# Values estimated by a neural network for real and hypothetical materials

Calculations on monoclinic ScMn9Fe4Pt6N2 (space group Pm) with ML-r2SCAN yield a modulus of rigidity of 68 GPa.
With ML-r2SCAN+rVV10, we obtain for orthorhombic Mg2O3F (space group Amm2) a formation energy of -2.4 eV/atom.